Surrogate-model predictions

[ML-predicted r2SCAN+rVV10] body-centered tetragonal indium (001)/tetragonal cadmium diarsenide (110) (remark: this method failed a lab check: work of separation): separation work = 0.95 J/m2